Estimates, from a fitted model

# ML-estimated linear thermal expansion coefficient [10⁻⁶/K]; ML-estimated thermal conductivity [W/(m K)]; ML-estimated atomic volume [Å³ per atom]; ML-estimated modulus of compression [GPa]; ML-estimated highest phonon frequency ω_max [wavenumbers]
KZn4Tl3O9 is 10.0, 3.46, 14.0, 110, 609
Yb₃IO₄ is 12.6, 3.33, 16.5, 88, 534
Ta3PO6 is 5.3, 2.88, 12.9, 177, 869
Dy₃KO₄ is 13.4, 24.8, 15.1, 117, 441
NiTb₃B₇ is 8.4, 17.0, 11.6, 161, 860
indium(III) chloride (InCl₃) is 29.6, 1.69, 27, 13.4, 309
VCoSbPt is 11.7, 5.8, 15.4, 173, 242
AgAl₅S₈ is 9.1, 2.33, 21, 52, 516